Wherever a method is named below, the value is a machine-learned estimate of what it would give, not a calculation or measurement. Some random noise has been added.

According to surrogate r2SCAN, the work of separation (relaxed separated slabs minus the joined interface, per unit area, with the impurity on its preferred side) for Pt3Sn(111) on rutile-type MgF2(101) with C at 13.8 atoms per nm² where the two meet (remark: not checked against measurements) equals 0.18 J/m2.
According to surrogate r2SCAN+rVV10, the relaxed work of separation (cost per unit area of detaching the film, with the impurity on the more favourable face) for an overlayer of Sb(0001) on RuB2(110) (ruthenium diboride structure) with an amount of S equivalent to 2.25 ML at the buried interface (remark: this method has passed no lab check, and failed one on pairs that react) equals about 0.70 J/m².
Checked the surrogate HSE06 binding energy (drop in energy from two distant neutral defects to one neutral pair) for Ge at a site normally held by La with the Cu_i defect as its nearest neighbour in LaAlO3 and got about 3.6 eV.
Evaluating the pair binding energy for Sr substituting for Hf immediately neighbouring Sb on the O sublattice in HfZrO4 (Pc) (remark: all defects neutral) with surrogate HSE06 gives about 2.4 eV.
Going by surrogate HSE06, the incremental binding energy (separate cluster and interstitial minus the combined complex, all neutral) for a vacancy with four Sn on neighbouring lattice sites in Ge after capturing an extra Zr atom between lattice sites should be 1.53 eV.
System: Pd(111) on WC-ended ζ-Fe2N-type W2C(110) with C impurities at 1.0e15 cm⁻² where the two meet (remark: not checked against measurements); functional: surrogate r2SCAN; relaxed separation work: about 2.1 J/m².
Evaluating the pair binding energy (neutral charge states, negative if unbound) for the Zr interstitial paired with the Na interstitial at nearest-neighbour distance in germanium with surrogate HSE06 gives about 1.1 eV.
The interface segregation energy (lowest-energy interface site minus semiconductor bulk site) obtained with surrogate r2SCAN for one Hf atom in an interstitial position at the interface of Si(001) with an overlayer of PdGe (remark: an idealized interface) is -2.9 eV.
The surrogate HSE06 number for the neutral-pair binding energy of a defect pair in GaAs with Mg at a site normally held by Ga next to the Si-on-As substitution is about 0.0 eV.
Surrogate r2SCAN+rVV10 | the interface between Cr(110) and rock salt-type LiCl(001) containing an amount of C equivalent to 0.88 ML (remark: this method failed a lab check: a work of adhesion's change between two substrates) | relaxed separation energy per unit area | about 0.3 J/m²
Using surrogate r2SCAN, we find that the interfacial work of separation for Au(111)/Y2SiO5(-111) (X2 oxyorthosilicate structure) with O at 4.0 atoms per nm² between film and substrate (remark: not checked against measurements) is about 0.79 J/m2.
Method: surrogate r2SCAN+rVV10; property: relaxed interfacial work of separation; structure: the Fe(110)/Al-ended LiAlO2(101) (γ-LiAlO2 structure) interface with 7.2e14 N atoms per square centimetre (remark: this method failed a lab check: a work of adhesion's change between two substrates); value: 1.3 J/m2.
The surrogate r2SCAN data give the separation energy per unit area (after relaxation, impurity kept on the side that minimizes the energy) for anti-CdI2-type Ta2C(01-11) covered first with 11.5 atoms of O per square nanometre and then with K(110) (remark: not checked against measurements) as about 1.37 J/m2.
For the relaxed film-substrate work of separation for the Au(111)-on-NiSi2(110) (fluorite structure) interface carrying 8.6 atoms of B per square nanometre (remark: not checked against measurements), the surrogate r2SCAN value is 1.6 J/m².
